ML estimates (not first-principles results):

formula & theory & remark & reversible work of separation per unit interface area [J m⁻²] \\
\hline
stack of two GeAsS$_3$ monolayers & ML-r2SCAN+rVV10 & this method failed a lab check & 0.27 \\
bilayer PdPS & ML-r2SCAN+rVV10 & this method failed a lab check & 0.44 \\
stack of two HgCl$_2$ monolayers & ML-r2SCAN+rVV10 & this method failed a lab check & 0.27 \\
stack of two Zr$_2$PTe$_2$ monolayers & ML-r2SCAN+rVV10 & this method failed a lab check & 0.36 \\
stack of two Zr$_5$As$_2$Te$_4$ monolayers & ML-r2SCAN+rVV10 & this method failed a lab check & 0.38 \\
stack of two NiZrP$_2$Se$_6$ monolayers & ML-r2SCAN+rVV10 & this method failed a lab check & 0.27 \\
stack of two Li$_2$WS$_4$ monolayers & ML-r2SCAN+rVV10 & this method failed a lab check & 0.18 \\
bilayer MnGeS3 & ML-r2SCAN+rVV10 & this method failed a lab check & 0.27 \\
stack of two PbTe monolayers & ML-r2SCAN+rVV10 & this method failed a lab check & 0.32 \\
stack of two NiPS$_3$ monolayers & ML-r2SCAN+rVV10 & this method failed a lab check & 0.28 \\
stack of two LaTe$_2$Ge monolayers & ML-r2SCAN+rVV10 & this method failed a lab check & 0.33 \\
stack of two MnGeTe$_3$ monolayers & ML-r2SCAN+rVV10 & this method failed a lab check & 0.33 \\
stack of two GaCl$_2$ monolayers & ML-r2SCAN+rVV10 & this method failed a lab check & 0.19 \\
stack of two MnCo$_2$S$_4$ monolayers & ML-r2SCAN+rVV10 & this method failed a lab check & 0.43 \\
bilayer NbFeSe3 & ML-r2SCAN+rVV10 & this method failed a lab check & 0.32 \\
stack of two TaTcTe$_4$ monolayers & ML-r2SCAN+rVV10 & this method failed a lab check & 0.35 \\
stack of two Bi$_3$S$_4$ monolayers & ML-r2SCAN+rVV10 & this method failed a lab check & 0.32 \\
bilayer VS2Se2 & ML-r2SCAN+rVV10 & this method failed a lab check & 0.29 \\
stack of two TaFeSe$_3$ monolayers & ML-r2SCAN+rVV10 & this method failed a lab check & 0.31 \\
stack of two As$_2$SO$_6$ monolayers & ML-r2SCAN+rVV10 & this method failed a lab check & 0.31 \\
stack of two MnCoSe$_4$ monolayers & ML-r2SCAN+rVV10 & this method failed a lab check & 0.45 \\
stack of two NbVTe$_5$ monolayers & ML-r2SCAN+rVV10 & this method failed a lab check & 0.36 \\
bilayer YCCl & ML-r2SCAN+rVV10 & this method failed a lab check & 0.22 \\
stack of two MnOsTe$_4$ monolayers & ML-r2SCAN+rVV10 & this method failed a lab check & 0.45 \\